Estimates, from a fitted model

ML-estimated formation energy [eV atom⁻¹]:
Ca3Pr3Ag3PCl15 -2.1
C2/c C₂Rh₅ 0.00
Bi₂Cl₈Hg₃Se₂ -0.80
P6₃/mmc Ce₂Eu -0.05
Fm-3m Ag₂GaLa -0.40
CuPH3O5 -1.5
Ag₁₇As₄ 0.04
LaAl₀.₂Si₄.₈ -0.29
Pm-3n CNb₃ -0.38
H₄Ti -0.17
Ga₅Sr₃ -0.46
Cl₂CoCs₂I₁₀Sn₄ -0.8
Br₈Cl₂K₄Zn₃ -1.7
Sr5B3BrS9 -1.6
CO₂Sr -2.3
P42/mnm MgH0.73F1.27 -2.6
FeHf -0.29
BrCeO -3.3
Eu₂Ge₂O₇ -2.7
AlH₆Rb₃ -0.31
Ag₄Br₄O₉Rb₆W₂ -1.7
FeSc -0.16
Ni₇Sn₂ -0.21
Tl(AgS)2 -0.19